Estimates, from a fitted model

ML-estimated phononic thermal conductivity [ScAlRu2 intermetallic] = 16.3 W/(m K)
ML-estimated phononic thermal conductivity [Rb2AgAs (rubidium silver arsenide) (C2221)] = 1.61 W/(m K)
ML-estimated phononic thermal conductivity [SrCa2As2 (strontium calcium arsenide)] = 2.49 W/(m K)